{"formula": "monoclinic Ba3AlN3", "sg": "#14", "case": "Ba_{Al}", "xc": "ML-r2SCAN with HSE06 band edges", "remark": "further charges may be stable", "transition level above valence band (0/-1) [eV]": 0.9}
{"formula": "non-crystalline Ge34Sb14Te45Se7", "xc": "ML-r2SCAN+rVV10", "remark": "a learned potential made the glass", "density [g/cm³]": 5.6}